In place of calculations or measurements, all entries below give a machine-learned model's estimate of what the named method would yield. Some random noise has been added.

What does ML-HSE06 give for the pair binding energy (neutral charge states, negative if unbound) of interstitial B and Bi occupying one O site in adjacent positions in the HfO2 (P21/c) lattice? about 1.8 eV.
For a pair of adjacent defects in Si (Fd-3m) comprising Hf on the Si sublattice and the Ti_i defect, the neutral-state binding energy at the ML-HSE06 level of theory is 1.26 eV.
System: the S_Si substitutional defect at the Si(001) face beneath a layer of Ni (fcc) (remark: an idealized interface); functional: ML-r2SCAN; segregation energy: about -1.8 eV.
Using ML-r2SCAN+rVV10, we find that the relaxed work of separation (impurity left on the energetically preferred surface) for the Cu(111)/Ti-ended aluminium diboride-type TiB2(0001) junction incorporating B impurities at 2.8e14 cm⁻² (remark: this method has passed no lab check, and failed one on pairs that react) is about 4.24 J/m².
We consider the Cl_i defect at the interface between WSi2 (MoSi2 type) and SiGe(001) (remark: an idealized interface), for which the ML-r2SCAN segregation energy (minimum dopant energy over interface sites minus its energy within the semiconductor) is -3.5 eV.
The ML-r2SCAN prediction for the work of separation (relaxed separated slabs minus the joined interface, per unit area, with the impurity on its preferred side) of the Tl(0001)/Pd2Si(0001) (Fe2P structure) interface after the addition of F at a coverage of 0.38 ML (remark: not checked against measurements) is about 1.21 J/m2.
Density functional theory with ML-r2SCAN+rVV10 puts the relaxed separation work for the TiAl(101)/Al-ended V2AlC(0001) (211 MAX structure) boundary decorated with a sheet density of 4.0e14 B atoms per cm² (remark: this method has passed no lab check, and failed one on pairs that react) at 3.1 J/m².
The entry for W at an interstitial site adjacent to a single Au interstitial in InGaZnO4 records the ML-HSE06 binding energy (drop in energy from two distant neutral defects to one neutral pair) as 1.4 eV.
Going by ML-r2SCAN, the interfacial work of separation (both surfaces relaxed, impurity retained by the one that binds it more strongly) for the Mo(110)/AlPO4(10-12) (berlinite structure) stack with B impurities at 1.0e15 cm⁻² between the layers (remark: not checked against measurements) should be 0.7 J/m2.
Modelling Tl(0001)/NbB(111) (CrB structure) with a sheet density of 6.1e14 O atoms per cm² between film and substrate (remark: not checked against measurements) with ML-r2SCAN, one finds that the work of separation is 0.7 J/m2.
Using ML-r2SCAN+rVV10, we find that the work of separation after relaxation for a film of Bi(0001) on In2O3(110) (bixbyite structure) with 11.7 atoms/nm² of Si at the interface (remark: this method failed a lab check: a work of adhesion's change between two substrates) is 0.70 J/m².
